ML-r2SCAN+rVV10 predicts that Cu and Hg on each other's sites in Cu₂HgGeTe₄ (space group I-42m) (charge: 0) has a ΔE for site exchange of a nearby atom pair of 0.19 eV.

ML-HSE06 predicts that a-Si₅₉Te₆Se₃₅ (remark: a learned potential made the glass) has a predicted bandgap without tail states of 2.13 eV.

ML-r2SCAN gives the (102) face of SmSrAsO (space group P4/nmm) (remark: 4f levels left out) an ionisation energy of 2.98 eV.

ML-r2SCAN predicts that amorphous Si72Ti23Mg5 oxide (remark: a learned potential made the glass) has an ε(0) of 5.87.

ML-HSE06+D3 gives SrAuCuSiTe₄ (space group I-4) a predicted band gap of 0.80 eV.

ML-r2SCAN gives the (100) face of LaMnGe₃ (space group I4mm) a surface energy per unit area of 0.80 J/m^2.

ML-r2SCAN+rVV10 gives a-(PbO)₀.₆₈₄(La₂O₃)₀.₃₁₆ (remark: a learned potential made the glass) a gravimetric density of 7.19 g/cm³.

ML-r2SCAN+rVV10 gives Bi₂MgO₄ (space group P4₂/mbc) a shear modulus μ of 24.6 GPa.

ML-r2SCAN+rVV10 gives the (10-11) surface of Tl3Y3PaS8 (space group R-3m) an ionisation energy of 3.63 eV.

ML-r2SCAN+rVV10 predicts that Ca₂MgAs₂ (space group Cmc2₁) has an electron effective mass m* of 0.41 m_0.

ML-r2SCAN gives the a-SiO₂/a-HfO₂ heterostructure with a ternary oxide interlayer of 75 cation% Sr and 25 cation% W (remark: a learned potential made the glass; this method failed a lab check; the HfO2 is largely crystalline) a threshold voltage shift of -0.915 V.

ML-r2SCAN predicts that the (001) face of Ca₁₆Zr₁₅TiO₄₈ (space group P-1) (from the bulk band edges) has an ionisation energy of 5.53 eV.